Estimated by a model fitted to DFT

Crystal	Method	Remark	Work of separation (WoS) [J/m²]
Co₂MnGa(110) [Fm-3m] covered by ScAl₃(111) [Pm-3m]	ML-r2SCAN+rVV10	-	3.49
ZrTe(10-11) [P-6m2] covered by Nb₃Te₄(10-10) [P6₃/m]	ML-r2SCAN+rVV10	-	1.63
P63/mmc La(0001) on F-43m BP(111)B	ML-r2SCAN+rVV10	this method failed a lab check: work of separation	3.15
P63/mmc Mo2GaC(10-12) on Fm-3m NiO(100)	ML-r2SCAN+rVV10	this method failed a lab check: work of separation	1.8